Machine-learning estimates, not calculations

formula; system; functional; remark; (0/2−) level relative to the valence band maximum [eV]
monoclinic zirconia; defect pair of a P dopant on a Zr site and an interstitial H atom (P_{Zr}–H_{i}); ML-estimated hybrid DFT (HSE06); shallow levels aren't counted; 4.6